# Predictions of a model fitted to DFT for possibly hypothetical materials (not first-principles results)

When Fm-3m Au (111)/Pnma YCuS2 (100), lattice match 2 is calculated with ML-r²SCAN+rVV10 with HSE06 band edges (remark: this method failed a lab check), the hole Schottky barrier is 1.6 eV.